Estimated by a model fitted to DFT

compound; space group; case; method; result
BN; F-43m; Bi_i(+1), zinc-blende; estimated r2SCAN; migration barrier 2.16 eV
ZnTe; F-43m; interstitial ruthenium diffusion, zinc-blende, charge +1; ML-predicted HSE06; energy barrier for diffusion (excluding formation) 0.7 eV
In0.5Ga0.5As, with In and Ga in alternate (001) planes (the real alloy is mostly random); -; interstitial Li atom [+1]; ML-HSE06; long-range migration barrier 0.44 eV
AlN; P63mc; interstitial Mn atoms [+1], wurtzite; ML-HSE06; diffusion barrier 2.65 eV
polar orthorhombic hafnia; Pca2_1, No. 29; interstitial vanadium diffusion, charge state +1; ML-predicted r2SCAN; migration barrier 2.34 eV
HfSiO4; I41/amd; mobile interstitial Co in charge state +2, zircon-type; ML-estimated r2SCAN; migration energy 0.54 eV
ZrO2; -; Au(i) in charge state +1, tetragonal; ML-predicted r2SCAN; energy barrier for diffusion (excluding formation) 1.5 eV
GeO2; P42/mnm; interstitial H diffusion, rutile, charge -1; ML-HSE06; diffusion barrier 0.73 eV
CdTe; -; interstitial vanadium diffusion, charge state +3; estimated r2SCAN meta-GGA; migration barrier 1.06 eV
3C-SiC; -; In_Si + V_Si complex, q = -2; ML-estimated r2SCAN; long-range migration barrier 4.25 eV
TiO2; P42/mnm; -1 state of interstitial As, rutile; estimated r2SCAN; migration energy 0.96 eV
Y2O3; Ia-3; P migration by the interstitial mechanism, bixbyite, charge +1; ML-predicted r2SCAN; activation energy for migration 1.51 eV